At the ML-DFT-r2SCAN level, Ti₈Zn₈Sn₃TeAu₂₄ (#12) shows a ρλ along the worst axis of 50 ×10⁻¹⁶ Ω m².

At the ML-DFT-r2SCAN level, Fe3TiC2Te2 (P3m1) shows a ρλ along the worst axis of 99 ×10⁻¹⁶ Ω m².

At the ML-DFT-r2SCAN level, HfYGe (#129) shows a ρλ along the worst axis of 66 ×10⁻¹⁶ Ω m².

According to ML-DFT-r2SCAN, InPt₅P (#123) has a ρλ along the worst axis of 34.3 ×10⁻¹⁶ Ω m².

At the ML-DFT-r2SCAN level, Ru₁₆Ga₃In₉Ta₄ (#63) shows a ρλ along the worst axis of 39.3 ×10⁻¹⁶ Ω m².

At the ML-r²SCAN+rVV10 level, Ba₆PTe₂I₃ (#12) shows a ρλ along the worst axis of 41.5 ×10⁻¹⁶ Ω m².

At the ML-DFT-r2SCAN level, Sn₂Pt₂CaBa (#164) shows a ρλ along the worst axis of 52 ×10⁻¹⁶ Ω m².

At the ML-DFT-r2SCAN level, ZnGa₃Sc₄ (#25) shows a ρλ along the worst axis of 29.7 ×10⁻¹⁶ Ω m².

At the ML-DFT-r2SCAN level, Mg8Zn5Ni (Fmmm) shows a ρλ along the worst axis of 15.9 ×10⁻¹⁶ Ω m².

At the ML-DFT-r2SCAN level, ZrAlGe (Cmcm) shows a ρλ along the worst axis of 19.3 ×10⁻¹⁶ Ω m².

At the ML-DFT-r2SCAN level, ordered ScHg₁.₅Zn₁.₅ (#129) shows a ρλ along the worst axis of 16.1 ×10⁻¹⁶ Ω m².

According to ML-DFT-r2SCAN, FeTiSb₂ (#148) has a ρλ along the worst axis of 33.1 ×10⁻¹⁶ Ω m².

According to ML-DFT-r2SCAN, RhHg₄NiCuZrY₂ (#156) has a ρλ along the worst axis of 25.6 ×10⁻¹⁶ Ω m².

At the ML-DFT-r2SCAN level, SnZn₃Yb₄ (#25) shows a ρλ along the worst axis of 38.2 ×10⁻¹⁶ Ω m².

At the ML-DFT-r2SCAN level, Cu₄Ba₃B₄ (#12) shows a ρλ along the worst axis of 51 ×10⁻¹⁶ Ω m².

At the ML-DFT-r2SCAN level, SeMnZr (#156) shows a ρλ along the worst axis of 89 ×10⁻¹⁶ Ω m².

According to ML-DFT-r2SCAN, Y4SiAsN2 (P-6m2) has a ρλ along the worst axis of 148 ×10⁻¹⁶ Ω m².

According to ML-DFT-r2SCAN, GdCu₂SiOs₂ (#162) has a ρλ along the worst axis of 23.1 ×10⁻¹⁶ Ω m².

At the ML-DFT-r2SCAN level, AgIn₅YLa₃Ca (#1) shows a ρλ along the worst axis of 42.3 ×10⁻¹⁶ Ω m².

At the ML-DFT-r2SCAN level, RhNi₂Cu₅Ga₄ (#65) shows a ρλ along the worst axis of 15.1 ×10⁻¹⁶ Ω m².

At the ML-DFT-r2SCAN level, CoInOTe2 (C2/m) shows a ρλ along the worst axis of 146 ×10⁻¹⁶ Ω m².

According to ML-DFT-r2SCAN, Cu₆Ga₄Nb₂ThGe (#5) has a ρλ along the worst axis of 30.7 ×10⁻¹⁶ Ω m².

At the ML-DFT-r2SCAN level, AlWV (#107) shows a ρλ along the worst axis of 35.2 ×10⁻¹⁶ Ω m².

According to ML-DFT-r2SCAN, Rh₅Pd₄Co₆Sr₆ (#123) has a ρλ along the worst axis of 80 ×10⁻¹⁶ Ω m².